# Approximate values from a learned model (not simulated directly)

When the AlSb0.0625As0.9375/GaP0.8125As0.1875 interface on a (110) GaAs substrate is calculated with ML-HSE06 with spin–orbit coupling (remark: this method failed a lab check), the hole barrier from the first layer into the second is -0.13 eV.

We ran ML-HSE06 with spin–orbit coupling on In0.625Al0.375As0.9375P0.0625/In0.375Al0.625As on GaSb(001) (remark: this method failed a lab check) and found that its hole barrier from the first layer into the second is 0.02 eV.